Q: What does ML-r²SCAN give for KLiMgO2 (C2/m) (absolute temperature 300 K)?
A: The phonon thermal conductivity of the isotopically pure crystal is 4.4 W/mK.

Task: estimate the ML-r²SCAN result for Fe2Zr7O16 (P-1) (absolute temperature 300 K).
Answer: phonon thermal conductivity of the isotopically pure crystal 4.6 W/mK

Q: What does ML-r²SCAN+rVV10 give for MgSnP2 (Pbam) (at 300 K)?
A: The phonon thermal conductivity of the isotopically pure crystal is 14.2 W/mK.

Task: estimate the ML-r²SCAN result for KNbO3 (P21/c).
Answer: isotope-pure κ_ph at T = 300 K, averaged over directions (BTE, r2SCAN) 1.42 W/mK

Task: estimate the ML-r²SCAN result for ordered LiIn0.25Ga1.75SbTe2 (Cc) (absolute temperature 300 K).
Answer: phonon thermal conductivity of the isotopically pure crystal 3.6 W/mK

Task: estimate the ML-r²SCAN+rVV10 result for Ga(C2N3)(CN2) (P1) (absolute temperature 300 K).
Answer: phonon thermal conductivity of the isotopically pure crystal 5.6 W/mK

Q: What does ML-r²SCAN give for La2Te4O11 (C2/c) (absolute temperature 300 K)?
A: The phonon thermal conductivity of the isotopically pure crystal is 1.67 W/mK.

Task: estimate the ML-r²SCAN result for Ca3Bi2Mn3O12 (Ia-3d).
Answer: isotope-pure κ_ph at T = 300 K, averaged over directions (BTE, r2SCAN) 1.76 W/mK

Task: estimate the ML-r²SCAN+U result for DyTiNi4PtO9 (Cm) (at 300 K).
Answer: phonon thermal conductivity of the isotopically pure crystal 5.6 W/mK

Q: What does ML-r²SCAN give for ordered Mg0.5Hg0.5As2 (F222)?
A: The isotope-pure κ_ph at T = 300 K, averaged over directions (BTE, r2SCAN) is 1.62 W/mK.

Q: What does ML-r²SCAN give for BiGaO3 (C2/c)?
A: The isotope-pure κ_ph at T = 300 K, averaged over directions (BTE, r2SCAN) is 2.22 W/mK.

Task: estimate the ML-r²SCAN+rVV10 result for AlNbO4 (P2/c).
Answer: isotope-pure κ_ph at T = 300 K, averaged over directions (BTE, r2SCAN) 10.2 W/mK